These calculated values have been blurred a little, so none is exact

approximate HSE06 predicts that the Nᵢ-Nᵢ complex in monoclinic HfO₂ (remark: N_i can rearrange into a lower defect) has a complex binding energy (energy released on pairing) for Nᵢ⁰ + Nᵢ⁰ -> (Nᵢ-Nᵢ)⁰ of 3.09 eV. approximate HSE06 predicts that the Cl_Te-v_Zn complex in zinc-blende ZnTe has a complex binding energy (energy released on pairing) for neutral defects of 2.86 eV. approximate HSE06 predicts that the C_Ga-Nᵢ complex in hexagonal GaN has a complex binding energy (energy released on pairing) for neutral defects of 4.1 eV. approximate HSE06 predicts that the Al_Ti-v_O complex in rutile TiO₂ in P4₂/mnm (remark: sensitive to the host's soft mode) has a complex binding energy (energy released on pairing) for neutral defects of 2.75 eV. approximate HSE06 gives Hf on La's site next to Zr on La's site in hexagonal La2O3 in P-3m1 a complex binding energy (energy released on pairing) for Hf_La¹⁺ + Zr_La¹⁺ -> (Hf_La-Zr_La)²⁺ of 0.27 eV. approximate HSE06 predicts that the Ga_Ge-Oᵢ complex in diamond-cubic Ge has a complex binding energy (energy released on pairing) for neutral defects of 0.07 eV. approximate HSE06 predicts that the B_Si-Hᵢ complex in low quartz (SiO₂) has a complex binding energy (energy released on pairing) for EF at the VBM of 0.36 eV. approximate HSE06 gives the O_S-Re_Mo complex in molybdenite (MoS₂) in P6₃/mmc (remark: the donor level of Re_Mo is probably too deep) a complex binding energy (energy released on pairing) for O_S⁰ + Re_Mo¹⁺ -> (O_S-Re_Mo)¹⁺ of -0.17 eV. approximate HSE06 gives the Si_Ga-Sn_Ga complex in beta-Ga₂O₃ a complex binding energy (energy released on pairing) for neutral defects of -0.1 eV. approximate HSE06 predicts that the Te_As-v_As complex in zinc-blende AlAs in F-43m (remark: Te_As–v_As can rearrange into a lower defect) has a complex binding energy (energy released on pairing) for Te_As¹⁺ + v_As¹⁺ -> (Te_As-v_As)²⁺ of 0.2 eV. approximate HSE06 predicts that the Mg_Sc-Hᵢ complex in bixbyite Sc₂O₃ has a complex binding energy (energy released on pairing) for neutral defects of 5.46 eV. approximate HSE06 gives B on Si's site next to Sc on Si's site in 4H-SiC in P63mc a complex binding energy (energy released on pairing) for B_Si¹⁻ + Sc_Si⁰ -> (B_Si-Sc_Si)¹⁻ of 0.53 eV.